A machine-learned model estimated all of the following values to approximate the stated functional; they are not calculations or measurements. Some random noise has been added.

We consider the TiN(001)/CoSi(001) stack with 7.8 atoms/nm² of hydrogen between the layers (remark: this method has passed no lab check, and failed one on pairs that react), for which the ML-estimated r2SCAN+rVV10 film-substrate work of separation (including relaxation, with the impurity remaining on the surface where it is more stable) is about 1.0 J/m^2.
Note that the ML-estimated r2SCAN+rVV10 relaxed film-substrate work of separation for TiN(001) on YTaO4(010) with 8.7 atoms of chromium per square nanometre where the two meet (remark: this method failed a lab check: a work of adhesion's change between two substrates) is 1.5 J/m^2.
For a system consisting of the Bi(0001)-on-BiOCl(001) interface carrying nitrogen at an areal density of 5.0 nm^-2 (remark: this method failed a lab check: a work of adhesion's change between two substrates), the ML-estimated r2SCAN+rVV10 impurity-modified work of separation is 0.4 J/m^2.
At the ML-estimated r2SCAN+rVV10 level, the relaxed separation energy per unit area for an overlayer of Cd(0001) on YF3(010) with manganese at a coverage of 0.18 ML at the buried interface (remark: this method failed a lab check: a work of adhesion's change between two substrates) is about 0.2 J/m^2.
ML-estimated r²SCAN puts the film-substrate work of separation (including relaxation, with the impurity remaining on the surface where it is more stable) for CuAu(101)/Ni2Si(210) with hydrogen at a coverage of 0.44 ML between film and substrate (remark: not checked against measurements) at 1.5 J/m^2.
For the relaxed separation energy per unit area of Fe(110) deposited over sulfur at a coverage of 0.13 ML on SrF2(111) (remark: this method failed a lab check: a work of adhesion's change between two substrates), ML-estimated r2SCAN+rVV10 yields about 0.62 J/m^2.
Within the ML-estimated r2SCAN+rVV10 approximation, the separation energy per unit area (after relaxation, impurity kept on the side that minimizes the energy) for CuPd(110) on PdCoO2(01-12) with 7.7 fluorine atoms per square nanometre where the two meet (remark: this method has passed no lab check, and failed one on pairs that react) takes the value 1.62 J/m^2.
